At the ML-PBEsol level, the (11-1) surface of K2CeUN4 (P2/m) shows an IP of 2.78 eV.
At the ML-r2SCAN+rVV10 level, a LaSn3(110)/V3B2(110) junction (remark: this method failed a lab check) shows a work of interfacial separation of 2.94 J/m^2.
At the ML-r²SCAN level, a (310) slab of Mg7Au3 (C2/m, No. 12) shows a WF of 3.81 eV.
According to ML-r2SCAN with HSE06's shift, amorphous 53GeO2-47TiO2 (mol%) (remark: a learned potential made the glass; this method failed a lab check) has an estimated band gap energy by the Tauc method of 4.51 eV.
According to ML-r2SCAN+rVV10, the Ru(10-10)–monolayer α-In2Se3 (octahedral In down) interface has an unrelaxed W_sep of 3.99 J/m^2.
According to ML-PBEsol, Ni7B3 (P63mc, No. 186) has a rigidity modulus of 82 GPa.
At the ML-r2SCAN+rVV10 level, monolayer MoSSe (S side down) on PdTe2 shows an unrelaxed W_sep of 0.29 J/m^2.
At the ML-RPBE level, a (10-11) slab of Pd2NiTe (P-6m2, No. 187) shows a surface formation energy of 0.50 J/m^2.
At the ML-r²SCAN level, K3NaPt2O6 (C2/m, No. 12) shows an optical dielectric constant of 4.59.
At the ML-r²SCAN level, KCuCO3 (Cmce, No. 64) (at 300 K) shows an isotopically pure κph of 1.43 W/(m·K).
At the ML-r2SCAN+rVV10 level, a WS2(0001)/YPO4(100) junction (remark: this method failed a lab check) shows a work of interfacial separation of 0.32 J/m^2.
At the ML-r²SCAN level, the CdSe(0001)–RhSi interface shows an interfacial energy per unit area (γ_int) of 1.37 J/m^2.
At the ML-r²SCAN level, a (211) slab of Mn2Co2O7 (Fd-3m, No. 227) shows an IP of 6.07 eV.
According to ML-HSE06, Al2MoO6 (Pbcm, No. 57) has an estimated band-gap energy of 2.99 eV.
According to ML-r2SCAN+rVV10, a TiSi(001)/CsS(010) junction (remark: this method failed a lab check) has a work of interfacial separation of 1.05 J/m^2.
At the ML-HSE06 level, Cl on S's site in RbPt2S3 (R-3m) (remark: further charges may be stable) shows a (+/0) donor level above the valence band of 1.17 eV.